| Formula | Method | Remark | n-type SBH [eV] |
|---|---|---|---|
| tetragonal Cr<sub>5</sub>B<sub>3</sub>(001) contact to rhombohedral BaSiF<sub>6</sub>(11-20) | ML-r2SCAN+rVV10 with HSE06 band edges | this method failed a lab check | 3.1 |
| hexagonal NbN(10-10) contact to hexagonal Li<sub>3</sub>P(10-10), fit 3 | ML-r2SCAN+rVV10 with HSE06 band edges | this method failed a lab check | 0.7 |
| Pbcn W2C(010) on P-3m1 SnS2(0001) | ML-r2SCAN+rVV10 with HSE06 band edges | this method failed a lab check | 0.7 |
| orthorhombic Ru<sub>5</sub>Si<sub>3</sub>(110) contact to t-ZrO<sub>2</sub>(101) | ML-r2SCAN+rVV10 with HSE06 band edges | this method failed a lab check | 1.9 |
| hexagonal MnSb(10-10) contact to chalcopyrite MgGeAs<sub>2</sub>(110), fit 2 | ML-r2SCAN+rVV10 with HSE06 band edges | this method failed a lab check | 0.7 |
| orthorhombic IrSi(011) contact to orthorhombic Si<sub>2</sub>N<sub>2</sub>O(110) | ML-r2SCAN+rVV10 with HSE06 band edges | this method failed a lab check | 4.1 |
| CsCl-type ErMg(100) contact to tetragonal BaTiO<sub>3</sub>(100), fit 2 | ML-r2SCAN+rVV10 with HSE06 band edges | this method failed a lab check; 4f levels left out | 0.1 |
| hexagonal Cr<sub>2</sub>AlC(0001) contact to tetragonal SrS<sub>2</sub>(100) | ML-r2SCAN+rVV10 with HSE06 band edges | this method failed a lab check | 1.6 |